ML estimates for materials that may not exist:

At the ML-r2SCAN+rVV10 level, Cl6Na2Ru (I4/mmm) shows an electron band mass of 8.0 m0.
According to ML-DFT (r2SCAN), non-crystalline HfSrYOx (Hf:Sr:Y = 80:14:6) (remark: a learned potential made the glass) has a total dielectric constant (electronic + ionic) of 17.8.